Output of a DFT surrogate for possibly hypothetical materials

We ran ML-r2SCAN+rVV10 on Cd2ZnSeS2 (space group #36) and found that its me* is 0.157 m₀.

When Nb4NiBa23P32 (space group #8) is calculated with ML-r²SCAN, the G-modulus is 21.6 GPa.

When amorphous SiO2/HfO2 with a mixed-oxide dipole layer (75% Cs, 25% Ac) is calculated with ML-r²SCAN (remark: a learned potential made the glass; this method failed a lab check; the HfO2 is largely crystalline), the shift in threshold voltage is -1.855 V.

When a (111)-oriented Pd6Ag2Cu6GaMn3 surface (space group #123) is calculated with ML-RPBE, the OH adsorption energy using the revised PBE functional of Hammer, Hansen and Nørskov is -0.33 eV.

When YB12/AlAs(001) is calculated with ML-r2SCAN with HSE06 band edges (remark: this method failed a lab check), the Schottky barrier height for electrons is 0.68 eV.

We ran ML-r²SCAN on PtIn6Si2Se8 (space group #225) and found that its bulk modulus K is 51.6 GPa.

We ran ML-r2SCAN with HSE06 band edges on Pb/AlGaN2(0001) (remark: this method failed a lab check) and found that its Schottky barrier height for electrons is 1.52 eV.

We ran ML-r2SCAN with HSE06 band edges on Cr3Si/β-Ga2O3(001) (remark: this method failed a lab check) and found that its Schottky barrier height for electrons is 0.51 eV.

When V2CuSe4 (space group #227) is calculated with ML-r²SCAN, the predicted bandgap is 0.00 eV.

When a dilute Si impurity in Ru (space group #194) is calculated with ML-r²SCAN, the enthalpy of solution from the pure element is -0.48 eV.

We ran ML-r2SCAN+rVV10 on monolayer Bi2Se3 on Pd(100) and found that its work of separation without relaxation is 2.35 J/m^2.

When TlLi4F7 (space group #216) (calculated at 300 K) is calculated with ML-r²SCAN, the κ_lat without phonon-isotope scattering is 3.8 W/(m·K).

When Pu2Cs2O7 (space group #12) is calculated with ML-r2SCAN+U, the bulk modulus K is 51.2 GPa.

When BaF2(110) on an InGaSb2(112) [zincblende (110)] substrate is calculated with ML-r2SCAN+rVV10 with HSE06 band edges, the band offset VBM(film) − VBM(substrate) is -5.75 eV.

We ran ML-r²SCAN on the (10-11) surface of GdFe2N3 (space group P-3m1) and found that its WF is 3.69 eV.

When ScSiBO5 (space group #4) (calculated at 300 K) is calculated with ML-r²SCAN, the κ_lat without phonon-isotope scattering is 7.9 W/(m·K).

When Ba2Li4Cu3TeF18 (space group Cmm2) is calculated with ML-r²SCAN, the me* is 18.6 m₀.

We ran ML-r2SCAN+rVV10 on MoC(10−11) (tungsten carbide structure) covered by Bi(0001) (remark: this method failed a lab check) and found that its work of separation is 1.30 J/m^2.

When PuBr2Cl4 (space group #12) is calculated with ML-r2SCAN+rVV10, the me* is 11.9 m₀.

When antisite lanthanum on the nitrogen sublattice in La4N2S3 (space group #15) is calculated with ML-r2SCAN with HSE06 band edges (remark: further charges may be stable), the (+1/0) defect level above the top of the valence band is 2.28 eV.

We ran ML-r²SCAN on melt-quenched amorphous GaAlOx (Ga:Al = 59:41) (remark: a learned potential made the glass) and found that its predicted band gap including tail states is 3.42 eV.

When a (011)-oriented Cs2CoBr4 surface (space group #55) is calculated with ML-r²SCAN, the VBM depth below vacuum is 5.27 eV.

We ran ML-r²SCAN on the neutral copper vacancy in Cu3SrSi2 (space group #12) (under copper-rich conditions) and found that its E_form is 0.88 eV.

We ran ML-r2SCAN+rVV10 on ZrSi(010)/Bi2GeO5(100) (remark: this method failed a lab check) and found that its work of separation is 2.33 J/m^2.